{"formula": "BaHf4ThGe4", "sg": "I4/mmm, no. 139", "xc": "ML-GGA-PBEsol", "intrinsic resistivity at 300 K [μΩ cm]": 47}
{"formula": "Sc5Ge3", "sg": "I4/mcm", "xc": "ML-r²SCAN", "intrinsic resistivity at 300 K [μΩ cm]": 115}
{"formula": "Ta2Si3As", "sg": "P1, no. 1", "xc": "ML-r²SCAN", "intrinsic resistivity at 300 K [μΩ cm]": 36.9}
{"formula": "CuNiGe", "sg": "P4/n", "xc": "ML-r²SCAN", "intrinsic resistivity at 300 K [μΩ cm]": 14.7}
{"formula": "Sr2Hf2Al4Zn4Si5", "sg": "P4mm, no. 99", "xc": "ML-GGA-PBEsol", "intrinsic resistivity at 300 K [μΩ cm]": 24.2}
{"formula": "Au3GaSi", "sg": "Cmcm", "xc": "ML-r²SCAN", "intrinsic resistivity at 300 K [μΩ cm]": 27.0}
{"formula": "SrZr12Mo3N22", "sg": "Cmmm, no. 65", "xc": "ML-GGA-PBEsol", "intrinsic resistivity at 300 K [μΩ cm]": 121}
{"formula": "Nb3MgCu2", "sg": "P4/mmm, no. 123", "xc": "ML-r²SCAN", "intrinsic resistivity at 300 K [μΩ cm]": 26.9}
{"formula": "Mn2TiGa", "sg": "Fm-3m, no. 225", "xc": "ML-GGA-PBEsol", "intrinsic resistivity at 300 K [μΩ cm]": 37.4}
{"formula": "Bi2TiTe4", "sg": "C2/m, no. 12", "xc": "ML-GGA-PBEsol", "intrinsic resistivity at 300 K [μΩ cm]": 168}
{"formula": "IrGa3", "sg": "Pm-3m, no. 221", "xc": "ML-r²SCAN", "intrinsic resistivity at 300 K [μΩ cm]": 40.0}
{"formula": "ErTmP2", "sg": "Fm-3m, no. 225", "xc": "ML-PBEsol + spin-orbit coupling", "intrinsic resistivity at 300 K [μΩ cm]": 25.3}
{"formula": "Cu3Cr4Se8", "sg": "Amm2", "xc": "ML-GGA-PBEsol", "intrinsic resistivity at 300 K [μΩ cm]": 107}
{"formula": "ErIn2Ge2", "sg": "P-3m1", "xc": "ML-r²SCAN", "intrinsic resistivity at 300 K [μΩ cm]": 27.8}
{"formula": "Y2Pd", "sg": "I4/mcm, no. 140", "xc": "ML-r²SCAN", "intrinsic resistivity at 300 K [μΩ cm]": 104}
{"formula": "MnRh3Zr4", "sg": "Fmmm, no. 69", "xc": "ML-GGA-PBEsol", "intrinsic resistivity at 300 K [μΩ cm]": 38.3}
{"formula": "MnCu3", "sg": "Ibam, no. 72", "xc": "ML-GGA-PBEsol", "intrinsic resistivity at 300 K [μΩ cm]": 8.1}
{"formula": "YScGa2", "sg": "Amm2, no. 38", "xc": "ML-r²SCAN", "intrinsic resistivity at 300 K [μΩ cm]": 52}
{"formula": "ThBi", "sg": "Fm-3m", "xc": "ML-r²SCAN", "intrinsic resistivity at 300 K [μΩ cm]": 23.4}
{"formula": "Th6NbC3Se5", "sg": "P-3m1, no. 164", "xc": "ML-r²SCAN", "intrinsic resistivity at 300 K [μΩ cm]": 82}
{"formula": "Mn3Ta5", "sg": "Cmmm, no. 65", "xc": "ML-GGA-PBEsol", "intrinsic resistivity at 300 K [μΩ cm]": 16.7}
{"formula": "HfNb2Pd", "sg": "P-3m1, no. 164", "xc": "ML-PBEsol + spin-orbit coupling", "intrinsic resistivity at 300 K [μΩ cm]": 30.3}
{"formula": "Lu2Ti5V3As5", "sg": "Pnma", "xc": "ML-GGA-PBEsol", "intrinsic resistivity at 300 K [μΩ cm]": 100}
{"formula": "Y4PNSe2", "sg": "Cmmm, no. 65", "xc": "ML-GGA-PBEsol", "intrinsic resistivity at 300 K [μΩ cm]": 33.6}
{"formula": "La3IrAs", "sg": "Cmcm, no. 63", "xc": "ML-r²SCAN", "intrinsic resistivity at 300 K [μΩ cm]": 147}
{"formula": "PrP4Se2", "sg": "P6/mmm, no. 191", "xc": "ML-r²SCAN", "intrinsic resistivity at 300 K [μΩ cm]": 40.5}
{"formula": "LiSmCu2Sn2", "sg": "P-3m1, no. 164", "xc": "ML-r²SCAN", "intrinsic resistivity at 300 K [μΩ cm]": 19.4}
{"formula": "Zr3Au4Ge4", "sg": "Pm, no. 6", "xc": "ML-r²SCAN", "intrinsic resistivity at 300 K [μΩ cm]": 77}
{"formula": "Fe3B2", "sg": "R-3m", "xc": "ML-r²SCAN", "intrinsic resistivity at 300 K [μΩ cm]": 20.3}
{"formula": "Ti6Ga2N", "sg": "P-3m1, no. 164", "xc": "ML-GGA-PBEsol", "intrinsic resistivity at 300 K [μΩ cm]": 100}
{"formula": "CrRu", "sg": "Amm2", "xc": "ML-r²SCAN", "intrinsic resistivity at 300 K [μΩ cm]": 39.8}
{"formula": "CaSc3Al6Zn2Cu12", "sg": "R32, no. 155", "xc": "ML-r²SCAN", "intrinsic resistivity at 300 K [μΩ cm]": 19.9}